{"formula": "Na₆O₉SiSn₂", "sg": "C2/c, #15", "xc": "ML-DD-r2SCANH", "bandgap difference (lowest direct − fundamental, DD-r2SCANH) [eV]": 0.033}
{"formula": "TiSn3O8", "sg": "Immm", "xc": "ML-DD-r2SCANH with spin-orbit coupling", "bandgap difference (lowest direct − fundamental, DD-r2SCANH) [eV]": 0.003}
{"formula": "BiO₆Sc₃", "sg": "Pmc2₁, #26", "xc": "ML-DD-r2SCANH", "bandgap difference (lowest direct − fundamental, DD-r2SCANH) [eV]": 0.083}
{"formula": "LiSe₂Y", "sg": "R3̄m, #166", "xc": "ML-DD-r2SCANH", "bandgap difference (lowest direct − fundamental, DD-r2SCANH) [eV]": 1.172}
{"formula": "Cd₃Te₄Zn", "sg": "I4̄2m, #121", "xc": "ML-DD-r2SCANH with spin-orbit coupling", "bandgap difference (lowest direct − fundamental, DD-r2SCANH) [eV]": 0.000}
{"formula": "Ca₃PSb", "sg": "P2₁/c, #14", "xc": "ML-DD-r2SCANH with spin-orbit coupling", "bandgap difference (lowest direct − fundamental, DD-r2SCANH) [eV]": 0.020}
{"formula": "Ba3MgTa2O9", "sg": "P-3m1", "xc": "ML-DD-r2SCANH with spin-orbit coupling", "bandgap difference (lowest direct − fundamental, DD-r2SCANH) [eV]": 0.156}
{"formula": "O₁₃S₄Ta₂", "sg": "Pc, #7", "xc": "ML-DD-r2SCANH with spin-orbit coupling", "bandgap difference (lowest direct − fundamental, DD-r2SCANH) [eV]": 0.024}
{"formula": "GaSbTe2", "sg": "Pnma", "xc": "ML-DD-r2SCANH with spin-orbit coupling", "bandgap difference (lowest direct − fundamental, DD-r2SCANH) [eV]": 0.075}
{"formula": "AuGaSe₂", "sg": "Cc, #9", "xc": "ML-DD-r2SCANH with spin-orbit coupling", "bandgap difference (lowest direct − fundamental, DD-r2SCANH) [eV]": 0.220}
{"formula": "PaRbS₃", "sg": "Pm3̄m, #221", "xc": "ML-DD-r2SCANH with spin-orbit coupling", "bandgap difference (lowest direct − fundamental, DD-r2SCANH) [eV]": 0.005}
{"formula": "N₃O₂Sn₂Ta", "sg": "Cmcm, #63", "xc": "ML-DD-r2SCANH with spin-orbit coupling", "bandgap difference (lowest direct − fundamental, DD-r2SCANH) [eV]": 0.088}
{"formula": "BaF₁₀SrY₂", "sg": "P1, #1", "xc": "ML-DD-r2SCANH with spin-orbit coupling", "bandgap difference (lowest direct − fundamental, DD-r2SCANH) [eV]": 0.014}
{"formula": "Ga₃InN₄", "sg": "P1̄, #2", "xc": "ML-DD-r2SCANH with spin-orbit coupling", "bandgap difference (lowest direct − fundamental, DD-r2SCANH) [eV]": 0.001}
{"formula": "Al₂CaH₄O₆", "sg": "C2/c, #15", "xc": "ML-DD-r2SCANH", "bandgap difference (lowest direct − fundamental, DD-r2SCANH) [eV]": 0.006}
{"formula": "AgMgInSe3", "sg": "Cm", "xc": "ML-DD-r2SCANH with spin-orbit coupling", "bandgap difference (lowest direct − fundamental, DD-r2SCANH) [eV]": 0.006}
{"formula": "Zr2AsS2NO3", "sg": "Cmcm", "xc": "ML-DD-r2SCANH", "bandgap difference (lowest direct − fundamental, DD-r2SCANH) [eV]": 0.058}
{"formula": "Na₂TeO₄ (disodium tellurate)", "sg": "C2/c, #15", "xc": "ML-DD-r2SCANH with spin-orbit coupling", "bandgap difference (lowest direct − fundamental, DD-r2SCANH) [eV]": 0.041}
{"formula": "BClO₂Zn", "sg": "Pbca, #61", "xc": "ML-DD-r2SCANH", "bandgap difference (lowest direct − fundamental, DD-r2SCANH) [eV]": 0.037}
{"formula": "KNbO₆U", "sg": "Pnma, #62", "xc": "ML-DD-r2SCANH with spin-orbit coupling", "bandgap difference (lowest direct − fundamental, DD-r2SCANH) [eV]": 0.004}
{"formula": "CeLu₂MgNa₂Te₇", "sg": "C2/c, #15", "xc": "ML-DD-r2SCANH with spin-orbit coupling", "bandgap difference (lowest direct − fundamental, DD-r2SCANH) [eV]": 0.068}
{"formula": "B₂H₂O₅Sr", "sg": "P1̄, #2", "xc": "ML-DD-r2SCANH with spin-orbit coupling", "bandgap difference (lowest direct − fundamental, DD-r2SCANH) [eV]": 0.076}
{"formula": "Fe₂MnN₃O₂", "sg": "Cmcm, #63", "xc": "ML-DD-r2SCANH with spin-orbit coupling", "bandgap difference (lowest direct − fundamental, DD-r2SCANH) [eV]": 0.075}
{"formula": "RbInSe2", "sg": "I4/mcm", "xc": "ML-DD-r2SCANH with spin-orbit coupling", "bandgap difference (lowest direct − fundamental, DD-r2SCANH) [eV]": 0.073}